Estimates, from a fitted model

# ML-estimated bulk modulus [GPa]; ML-estimated Debye temperature [kelvins]
Mg0.15Fe0.85O | 158 499
Bi1.62Sb0.38Te3 | 37.4 161
CsCr(GeO3)2 | 85 398
SnGe0.95Si0.05S | 38.7 236
Mn3P2 | 105 433
CuCeO3 | 135 399
H0.469Na0.231CoO2 | 106 462
Dy6Ti23 | 82 301
PrDySnO5 | 151 418
Lu6FeAs2 | 77 225
TiSc1.9Y0.1O5 [Cmcm] | 161 614
Gd0.9La0.1Lu3S6 | 80 268
Pd0.46Cu0.54 | 161 300
CaGdCoO4 | 144 460
In3Mo5 | 159 330
Ba2ZnInAs3 | 42.7 225